According to ML-r2SCAN+rVV10, trigonal As2Na5Rb (space group P3m1) has a shear modulus of 10.4 GPa.

At the ML-DFT (r2SCAN) level, rhombohedral CaRh6Sr3Zn2 (space group R3m) shows a shear modulus of 34.2 GPa.

At the ML-DFT (r2SCAN) level, YRhMg6O9 (space group P21/m) shows a shear modulus of 98 GPa.

According to ML-DFT (r2SCAN), TaNb4Mn5 (space group P4/mmm) has a shear modulus of 111 GPa.

At the ML-DFT (LDA) level, MnNi5Ge3 (space group P63/mcm) shows a shear modulus of 52 GPa.

At the ML-r2SCAN+rVV10 level, orthorhombic BaSb2Sn2 (space group Pnma) shows a shear modulus of 18.4 GPa.

According to ML-DFT (PBEsol), Ta2MnSi (space group Cmcm) has a shear modulus of 110 GPa.

At the ML-DFT (r2SCAN) level, rhombohedral AgBa3Rh2 (space group R-3c) shows a shear modulus of 12.6 GPa.